Approximate values from a learned model for known or invented materials.

With ML-r2SCAN+U, we obtain for Na2MgMnO4 in P2/m a conduction-band effective mass of 1.8 m_0.

Calculations on LiZn3GaS5 in P1 with ML-r2SCAN meta-GGA yield a conduction-band effective mass of 0.25 m_0.

With ML-r2SCAN+rVV10, we obtain for C7H7N5 in P2_1/c a conduction-band effective mass of 5 m_0.

Calculations on Sr5ZrTi4O15 in R-3m with ML-r2SCAN+rVV10 yield a conduction-band effective mass of 0.8 m_0.